Si–Y–B–Al–O glass (18.2 at.% Si, 11.6 at.% Y, 4.7 at.% B, 1.8 at.% Al and 63.6 at.% O); ML-r2SCAN+rVV10 (remark: a learned potential made the glass); formation energy E_f -3.22 eV per atom
monoclinic Y2TaS6 (space group C2/m, No. 12); ML-r2SCAN+rVV10 (remark: without LO-TO splitting); maximum zone-center phonon frequency (no LO-TO splitting) 377 cm⁻¹
tetragonal Ta3P (space group I-4, No. 82), pair of Ta_P and P_Ta antisite defects, charge: 0; ML-r2SCAN meta-GGA; energy cost of swapping two nearby atoms 3.47 eV
Cu3Se2/Ge (110) interface; ML-r2SCAN meta-GGA; interfacial energy 0.43 J/m²
tetragonal V5Ge4 (space group P41212, No. 92); ML-GGA-PBEsol; shear modulus μ 79 GPa
TiCo2/Si (110) interface; ML-r2SCAN with HSE06 band edges (remark: this method failed a lab check); barrier height ΦBn 0.46 eV
SbTeS glass (atomic ratio Sb:Te:S = 33:14:53); ML-r2SCAN with HSE06's shift (remark: a learned potential made the glass; this method failed a lab check); estimated optical gap E_opt from Tauc extrapolation 1.28 eV
rhombohedral Sr2Mg2Ta4O15 (space group R3, No. 146); ML-r2SCAN meta-GGA; high-frequency dielectric constant 4.55
PtCoO2 (01−12)/K (110) interface; ML-r2SCAN+rVV10 (remark: this method failed a lab check); work of separation (WoS) 1.54 J/m²
ScPt3 on Si(110); ML-r2SCAN meta-GGA; interfacial energy -0.26 J/m²
R-3m NaErS2(0001) on Fm-3m Rb2TeCl6(100), fit 2; ML-r2SCAN+rVV10 with HSE06 band edges (remark: 4f levels left out); band offset VBM(NaErS2) − VBM(Rb2TeCl6) 1.28 eV
Cu3Zn(As2Se7)2 (space group P-1); ML-r2SCAN+U; estimated energy band gap 0.04 eV
tetragonal FeF3 (space group P4/mbm, No. 127), (111) facet, from the bulk band edges; ML-HSE06 hybrid DFT; valence band maximum below the vacuum level 11.86 eV
cubic B (space group Fd-3m, No. 227), (110) facet, from the bulk band edges; ML-r2SCAN meta-GGA; valence band maximum below the vacuum level 5.24 eV
(Pr,Lu)Ox-inserted amorphous SiO2/HfO2 (inserted cations: 75% Pr, 25% Lu); ML-r2SCAN meta-GGA (remark: a learned potential made the glass; this method failed a lab check; the HfO2 is largely crystalline); ΔVt -0.523 V
GeSbSe glass (atomic ratio Ge:Sb:Se = 37:30:33); ML-r2SCAN+rVV10 (remark: a learned potential made the glass); Young's modulus 34.1 GPa
monoclinic Be2Ge2AsSb3 (space group C2, No. 5), S(i) center; an ML model of the study of a defect (r2SCAN, against HSE06's band edges) (remark: further charges may be stable); ΔEf of the defect at midgap under optimal growth conditions for its formation 3.16 eV
orthorhombic RaGeO3 (space group P212121, No. 19), (001) facet, from the bulk band edges; ML-HSE06 hybrid DFT; valence band maximum below the vacuum level 6.34 eV
cubic Mg6SiO8 (space group Fm-3m, No. 225), V(O) center; ML-HSE06 hybrid DFT (remark: further charges may be stable); (+/0) defect level above the top of the valence band 4.10 eV
Hf/F-terminated diamond (001) interface; ML-r2SCAN meta-GGA; interfacial energy -2.14 J/m²
orthorhombic SrCaGeO4 (space group Pnma, No. 62); ML-r2SCAN meta-GGA; estimated energy band gap 4.31 eV
AgVPo2 (space group P-6m2); ML-HSE06 hybrid DFT; estimated energy band gap 0.00 eV
cubic Na10Be4Ge4O17 (space group P-43m, No. 215); ML-GW (G0W0 from r2SCAN); estimated energy band gap 6.68 eV
La–Ga–Sn–O glass (17.5 at.% La, 16 at.% Ga, 5.4 at.% Sn and 61.1 at.% O); ML-r2SCAN meta-GGA (remark: a learned potential made the glass); static relative permittivity εr 17.9